Surrogate-model predictions

At the estimated r2SCAN level, diffusion of the Br_O-v_O complex in La2O3 (P-3m1) (hexagonal, q = +1) shows a migration barrier of 2.71 eV.
According to ML-predicted r2SCAN, diffusion of interstitial Sn in TeZn (q = +2) has a migration barrier of 0.97 eV.
At the ML-estimated r2SCAN level, diffusion of interstitial Zr in SZn (F-43m) (zinc-blende, q = +2) shows a migration barrier of 1.28 eV.
At the surrogate r2SCAN level, As migration by the vacancy mechanism in MgO (Fm-3m) (rock-salt, on O's site, paired with a vacancy of O, charge +1) shows a migration barrier of 3.35 eV.
At the ML-estimated r2SCAN level, diffusion of interstitial Ag in GeO2 (P3_121) (α-quartz, q = 0) shows a migration barrier of 0.2 eV.
At the ML-HSE06 level, diffusion of interstitial Cr in In2O3 (Ia-3) (bixbyite, q = +2) shows a migration barrier of 1.08 eV.
At the estimated r2SCAN level, Nb migration by the interstitial mechanism in InP (F-43m) (zinc-blende, charge +1) shows a migration barrier of 1.23 eV.
According to estimated r2SCAN, diffusion of interstitial Mo in CdTe (q = +3) has a migration barrier of 1.01 eV.
According to ML-predicted r2SCAN, diffusion of interstitial Sn in Si (q = +1) has a migration barrier of 1.13 eV.
According to ML-predicted HSE06, diffusion of the Br_O-v_O complex in Al2O3 (C2/m) (θ-phase, q = +3) has a migration barrier of 2.5 eV.
At the ML-HSE06 level, diffusion of interstitial Pt in CaF2 (Fm-3m) (fluorite-type, q = 0) shows a migration barrier of 1.29 eV.
According to surrogate r2SCAN, diffusion of the Zn_Si-v_Si complex in CSi (P6_3mc) (4H, q = +2) has a migration barrier of 4.04 eV.
According to ML-estimated r2SCAN, diffusion of the Ti_N-v_N complex in NTa (P-6m2) (WC-type) has a migration barrier of 4.69 eV.
At the surrogate r2SCAN level, diffusion of interstitial C in AsB (F-43m) (zinc-blende, q = +2) shows a migration barrier of 1.25 eV.
According to ML-predicted HSE06, diffusion of interstitial Cr in GaN (q = +1) has a migration barrier of 1.43 eV.
At the surrogate r2SCAN level, diffusion of interstitial P in MoS2 (P6_3/mmc) (bulk 2H, q = -1) shows a migration barrier of 0.98 eV.